AlSb(001) covered by Ti2N | ML-r2SCAN | interfacial energy γ: 1.12 J m-2
AgNpSe2(100) surface in P2_1/c | ML-r2SCAN | ionisation energy: 5.06 eV
amorphous Te0.38Se0.31Sb0.15Si0.1Ge0.06 | ML-r²SCAN+D3 (remark: a learned potential made the glass) | predicted band gap Eg excluding band-tail states: 1.30 eV
BaCaCu4 in Imm2 | ML-r2SCAN | bulk elastic modulus: 48.1 GPa
crystalline NbAlN2 in contact with a-SiO2 | ML-r2SCAN (remark: a learned potential made the glass) | W_sep (unrelaxed): 1.80 J m-2
CuRh3 in Pm-3m, neutral vacant copper site (Va_Cu), copper-rich environment | ML-r2SCAN | E_form: 1.63 eV
HfTiSn4O12 in P21 | ML-r2SCAN | mean κ_lat at 300 K with no phonon–isotope scattering (r2SCAN phonon BTE): 12.0 W m-1 K-1
Rb4NaNb5O15 in Pm | ML-r2SCAN | predicted energy gap: 2.37 eV
OsAu3(312) surface in Cm | ML-BEEF-vdW, on RPBE's structures | BEEF-vdW adsorption energy of CO: -1.44 eV
ScMo2In in Pmma | ML-HSE06 | predicted energy gap: 0.00 eV
YInO3 in Pnma | ML-r2SCAN | mean κ_lat at 300 K with no phonon–isotope scattering (r2SCAN phonon BTE): 2.30 W m-1 K-1
a-Tm2O3/In2AsP | ML-r²SCAN with hybrid band edges (remark: a learned potential made the glass; this method failed a lab check; 4f levels left out) | conduction band offset (insulator relative to the semiconductor): 2.73 eV